lithium thallium uranium sulfide (LiTlUS3) (space group No. 11) by ML-r2SCAN+rVV10 → ΔHf -1.4 eV/atom
intermetallic PdInSn (space group No. 216) by ML-DFT-PBEsol → ΔHf -0.4 eV/atom